Machine-learning estimates for possibly hypothetical materials (not calculations):

When zinc metatitanate [I4/mcm, tetragonal] is calculated with ML-r2SCAN, the hole effective mass is 1.5 m_e.
We ran ML-r²SCAN+U on the Ni_Ba + Ba_Ni antisite pair in Ba3Ni2O5 [P222_1, orthorhombic] (charge: 0) and found that its formation energy of a pair of neighbouring anti-site defects is 3.5 eV.
When a La(i) center in lanthanum oxyfluoride [P4/nmm, tetragonal] is calculated with ML-DD-RSH-CAM (remark: further charges may be stable), the ε(+1/0) − E_v is 6.2 eV.
When P63/mmc K3Sb(0001) on F-43m YNiBi(100) is calculated with ML-r²SCAN+rVV10 with HSE06 band edges, the valence-band offset (film minus the substrate) is -1.1 eV.
We ran ML-r²SCAN+rVV10 on Pb4O3I2 [Pbam] and found that its elastic shear modulus is 13 GPa.
We ran ML-r2SCAN on Pt6TiV2 [C222_1, orthorhombic] and found that its elastic shear modulus is 104 GPa.
We ran ML-r2SCAN on AsBrCa2O4 [Pbcm, orthorhombic] and found that its electron effective mass is 0.5 m_e.
We ran an ML model of a learned potential on glassy germanium-silicon-arsenic-selenium (15 at.% Ge, 14 at.% Si, 13 at.% As and 58 at.% Se) and found that its density is 3.8 g/cm³.
When AlAs/GaAs0.5P0.5 on GaAs(001) is calculated with ML-HSE06 + SOC (remark: this method failed a lab check), the valence-band offset (first layer minus the second layer) is -0.4 eV.
We ran an ML model of the study of adsorption in HSE06 (starting from r²SCAN's structures) on the (0001) surface of Co2Zn17 [R-3m] and found that its hydrogen adsorption energy calculated with the HSE06 hybrid functional is -0.2 eV.
We ran ML-r2SCAN on AsAuSi [R3m, rhombohedral] (temperature: 300) and found that its average lattice thermal conductivity κ_L at 300 K without isotope scattering (Boltzmann transport equation, r2SCAN) is 16 W/m·K.
We ran ML-HSE06 + SOC on Al0.1875Ga0.8125Sb/In0.1875Al0.75Ga0.0625As0.625Sb0.375, strained to In0.5625Al0.4375Sb (001) (remark: this method failed a lab check) and found that its conduction-band offset (second layer minus the first layer) is 0.1 eV.
We ran ML-r²SCAN+rVV10 on the (010) CoFeTe4 surface [P2_1/c, monoclinic] and found that its specific surface energy is 0.7 J m-2.
We ran ML-r²SCAN with hybrid band edges on a Sn0.7La0.3O1.85/GaN gate stack (remark: a learned potential made the glass; this method failed a lab check) and found that its CBO (insulator minus the semiconductor) is -0.5 eV.
When the interface between VAu2 and GaN(10-10) is calculated with ML-r²SCAN with HSE06 band edges (remark: this method failed a lab check), the n-type SBH is 0.8 eV.
We ran ML-r2SCAN on the (301) B2CoV2 surface [P4/mbm, tetragonal] and found that its specific surface energy is 3.5 J m-2.